crystal	space group	case	method	result
Ni3SiS4(021) surface	C2, No. 5	-	ML-RPBE	E_ads of CO (RPBE) -0.82 eV
Cu3TaO4(110) surface	P-43m, No. 215	-	ML-r2SCAN	ΔE_Cl* (r2SCAN) -0.72 eV
Cu5GaO4	P-3m1	(0001) surface	ML-RPBE	energy of hydrogen adsorption with the revised Perdew–Burke–Ernzerhof (RPBE) functional 0.21 eV
HfTiN2(110) surface	P4/mmm, No. 123	-	ML-RPBE	energy of oxygen adsorption with the revised Perdew–Burke–Ernzerhof (RPBE) functional -0.92 eV
Si5Be4P	P4/mmm	(001) surface	ML-r2SCAN	ΔE_S* (r2SCAN) -1.36 eV
MnSb2Te4(0001) surface	R-3m, No. 166	-	ML-BEEF-vdW, on RPBE's structures	E_ads of OOH (BEEF-vdW) 4.53 eV
BiSb3Te2Pd18(20-1) surface	C2/m, No. 12	-	ML-r2SCAN	ΔE_F* (r2SCAN) 0.11 eV
Ba3Ti6Ga5Co2	C2/m	(001) surface	ML-RPBE	energy of hydrogen adsorption with the revised Perdew–Burke–Ernzerhof (RPBE) functional -0.40 eV
InB2(110) surface	Pmmn, No. 59	-	an ML model of the study of adsorption in HSE06+D4 (starting from r²SCAN's structures)	O adsorption energy (HSE06+D4) -0.72 eV
YNiC2	P4/nmm	(001) surface	an ML model of the study of adsorption in HSE06+D4 (starting from r²SCAN's structures)	N adsorption energy (HSE06+D4) -0.40 eV
La7Bi10(100) surface	I-4, No. 82	-	ML-RPBE	energy of hydrogen adsorption with the revised Perdew–Burke–Ernzerhof (RPBE) functional 0.10 eV
Ti3Ir2Au2(213) surface	I4/mmm, No. 139	-	an ML model of the study of adsorption in HSE06 (starting from r²SCAN's structures)	NH3 adsorption energy (HSE06) -1.21 eV
BiPtO(100) surface	P213, No. 198	-	an ML model of the study of adsorption in HSE06 (starting from r²SCAN+rVV10's structures)	DFT-HSE06 adsorption energy of atomic oxygen 2.42 eV
ScAl3Si4Ir2Pd6(201) surface	C2/m, No. 12	-	ML-r2SCAN	*CO adsorption energy ΔE from r2SCAN -1.56 eV
Co2IrGa3(211) surface	Pm-3m, No. 221	-	an ML model of the study of adsorption in HSE06+D4 (starting from r²SCAN's structures)	O adsorption energy (HSE06+D4) 0.10 eV
V3Ru4Si(10-14) surface	R-3m, No. 166	-	an ML model of the study of adsorption in HSE06+D4 (starting from r²SCAN's structures)	HSE06-D4 adsorption energy of CO -2.55 eV